formula  symmetry  system  theory  remark  result
MgSnSb2  I-42d  (001) surface  ML-r²SCAN  -  surface energy 0.56 J m-2
Mo3P on β-Ga2O3(100)  -  -  ML-r²SCAN with HSE06 band edges  this method failed a lab check  n-type SBH 0.46 eV
BaTiO3  C2221  point defect Pm_Ba  ML-HSE06  further charges may be stable; 4f levels left out  (+/0) level relative to the valence band maximum 3.56 eV
RhGa on Ge(001)  -  -  ML-r²SCAN  -  interface energy per unit area 0.83 J m-2
Ti4ReNi3Ir8  R-3m  (0001) surface plane  ML-r²SCAN  -  surface energy 2.45 J m-2
non-crystalline Si0.27Te0.46S0.27  -  -  ML-r²SCAN+rVV10  a learned potential made the glass  gravimetric density 3.69 g/cc
Ba4SiGeTe4S4  Pnma  (100) surface plane  ML-r²SCAN+rVV10  -  surface energy 0.48 J m-2
Ba3MoO6  Cc  -  ML-r²SCANh  without LO-TO splitting  maximum zone-center phonon frequency (no LO-TO splitting) 796 cm^-1
film of TaMoN(001) on Se(10-10)  -  -  ML-r²SCAN+rVV10  this method failed a lab check  work of interfacial separation 1.47 J m-2
FeBa  Pnma  (100) surface plane  ML-r²SCAN  -  work function 2.17 eV
Ba3Sc4O9  R-3m  point defect La_Ba  ML-HSE06  further charges may be stable  (+/0) level relative to the valence band maximum 4.32 eV
Ti3PtN  Imma  -  ML-r²SCAN  -  formation enthalpy -1.36 eV/atom
non-crystalline Si0.73Al0.18Li0.09O1.775  -  -  ML-r²SCAN+rVV10  a learned potential made the glass  gravimetric density 2.30 g/cc
Cs2La3Bi5O20  P63/mmc  -  ML-r²SCAN  -  shear modulus μ 30.0 GPa
SrNi2P2  I4/mmm  V_Sr migration, path: the easiest  ML-r²SCAN on a learned potential's paths  -  activation energy for migration 1.99 eV
InV4Te8  F-43m  (331) surface  ML-r²SCAN  -  work function 4.82 eV